Predictions of a model fitted to DFT for known or invented materials.

amorphous W56B36Si8 was studied in ML-r²SCAN (remark: a learned potential made the glass), where its formation energy per atom (E<sub>form</sub>) equals 0.1 eV/atom.

As<sub>4</sub>PaSrY<sub>2</sub> (P2/m) was studied in ML-r²SCAN, where its bulk modulus B<sub>0</sub> equals 76 GPa.

Within ML-r²SCAN, a Zr<sub>3</sub>Au/a-HfO<sub>2</sub> stack (remark: a learned potential made the glass; this method failed a lab check) is found to have an effective work function of 3.5 eV.

Within ML-BEEF-vdW, on RPBE's structures, the (010) Fe<sub>6</sub>LaRh<sub>6</sub> surface (Immm) is found to have an energy of adsorption E<sub>ad</sub> of hydrogen at the BEEF-vdW level of -0.6 eV.

the (001) O<sub>4</sub>SrY<sub>2</sub> surface (Pma2) was studied in an ML model of the study of adsorption in HSE06 (starting from r²SCAN's structures), where its ΔE_O* (HSE06) equals 2.1 eV.

Within ML-r²SCAN, Nb<sub>6</sub>Ni<sub>2</sub>Pt (R-3m) is found to have an estimated energy gap of 0.0 eV.

the AlAs/Si<sub>0.03125</sub>Ge<sub>0.96875</sub> heterojunction (substrate: In<sub>0.25</sub>Al<sub>0.75</sub>As(001)) was studied in ML-HSE06 with spin–orbit coupling (remark: this method failed a lab check), where its conduction band lineup (Si<sub>0.03125</sub>Ge<sub>0.96875</sub> measured from AlAs) equals -0.2 eV.

P63/mmc Ti3Al(10-10) on I-42d CuAlTe2(110) was studied in ML-r²SCAN+rVV10 with HSE06 band edges (remark: this method failed a lab check), where its n-type barrier height equals 1.2 eV.

Within ML-r²SCAN+rVV10, silicon titanium oxide glass (Si<sub>0.68</sub>Ti<sub>0.32</sub>O<sub>2</sub>) (remark: a learned potential made the glass) is found to have a density ρ of 2.6 g/cm^3.

Within ML-HSE, the (101) As<sub>2</sub>BeSn surface (I-42d) (from the bulk band edges) is found to have an IP of 4.9 eV.

Cd(10-10)/ML WS<sub>2</sub> was studied in ML-r²SCAN+rVV10 with HSE06 band edges (remark: this method failed a lab check), where its n-type barrier height equals 0.5 eV.

Si0.0625Ge0.9375/Si0.6875Ge0.28125Sn0.03125 on Si(001) was studied in ML-HSE06 with spin–orbit coupling (remark: this method failed a lab check), where its conduction band lineup (Si<sub>0.6875</sub>Ge<sub>0.28125</sub>Sn<sub>0.03125</sub> measured from Si<sub>0.0625</sub>Ge<sub>0.9375</sub>) equals -0.3 eV.

Within ML-r²SCAN with HSE06's shift, Si-Ca-B-O-N glass (cation ratio Si:Ca:B = 61:23:16, N/(N+O) = 0.3) (remark: a learned potential made the glass; this method failed a lab check) is found to have an estimated optical gap E<sub>opt</sub> from Tauc extrapolation of 5.5 eV.

Within ML-r²SCAN, a crystalline Nb<sub>3</sub>Ag/a-Al<sub>2</sub>O<sub>3</sub> stack (remark: a learned potential made the glass) is found to have a work of separation W<sub>sep</sub> without relaxation of 2.4 J/m2.

Within ML-HSE, the (111) surface of MgB2C2 (Cmce) (from the bulk band edges) is found to have an IP of 4.9 eV.

a-SiO<sub>2</sub>/a-HfO<sub>2</sub> (oxide layer: 75% Ca + 25% Ce) was studied in ML-r²SCAN (remark: a learned potential made the glass; this method failed a lab check; the HfO2 is largely crystalline), where its threshold-voltage change (ΔV<sub>TH</sub>) equals -0.75 V.

Within an ML model of a dielectric-dependent hybrid with spin–orbit coupling, PbTiO3/PbTi0.25Ge0.75O3 on LaAlO3(001) (remark: this method failed a lab check) is found to have a conduction band lineup (PbTi<sub>0.25</sub>Ge<sub>0.75</sub>O<sub>3</sub> measured from PbTiO<sub>3</sub>) of 0.2 eV.

Within ML-r²SCAN, NTaTe (Pnma) is found to have a ΔE<sub>f</sub> of -0.8 eV/atom.

Within ML-r²SCAN, C<sub>4</sub>SbZr<sub>5</sub> (R-3m) is found to have a shear modulus of 109 GPa.

Within ML-r²SCAN+rVV10, LaCu<sub>2</sub>(10-11)/tetragonal HfO<sub>2</sub>(101) (remark: this method failed a lab check) is found to have a work of separation of 1.4 J/m2.

Within ML-HSE06 with spin–orbit coupling, the Al<sub>0.1875</sub>Ga<sub>0.8125</sub>As<sub>0.4375</sub>P<sub>0.5625</sub>/Al<sub>0.9375</sub>Ga<sub>0.0625</sub>As heterojunction (substrate: GaAs(110)) (remark: this method failed a lab check) is found to have a conduction band lineup (Al<sub>0.9375</sub>Ga<sub>0.0625</sub>As measured from Al<sub>0.1875</sub>Ga<sub>0.8125</sub>As<sub>0.4375</sub>P<sub>0.5625</sub>) of -0.1 eV.

Within ML-r²SCAN+rVV10, P63/mmc Er(0001) on Pna21 ZnSiN2(010) (remark: this method failed a lab check) is found to have a work of separation of 3.3 J/m2.

Within ML-HSE06, on the structure from r²SCAN, CrMn<sub>2</sub>Mo<sub>2</sub>O<sub>14</sub>Pu (Cm) is found to have an ε<sub>∞</sub> (HSE06) of 4.6.

Within ML-r²SCAN, BaBiO<sub>6</sub>SbSr (F-43m) is found to have an estimated energy gap of 2.4 eV.